Within ML-r2SCAN, Sc₂SeRh₅B₂ (#127) is found to have a Drude plasma frequency of 3.3 eV.
Within ML-r2SCAN, HfSc8Ga3CuRh4 (Cmmm) is found to have a Drude plasma frequency of 3.2 eV.